{"formula": "NaMgBO3", "sg": "C2/c", "xc": "ML-r²SCAN, quasi-harmonic to first order", "average linear CTE at 300 K (r2SCAN) [ppm/°C]": 14.6}